Mg2CuSe3 (space group Ibam, #72) / ML-DFT (r2SCAN) / cohesive energy 3.40 eV/atom
HfNiCuCd (space group P-6m2) / ML-DFT (r2SCAN) / interband ε2 (1.5 eV) 14.4
Al4GaZr (space group P2/m, #10) / ML-DFT (r2SCAN) / interband ε2 (3 eV) 23.7
ZnBa3Ge5O14 (space group P321, #150) / ML-DFT (r2SCAN) / largest harvesting figure 0.79 GPa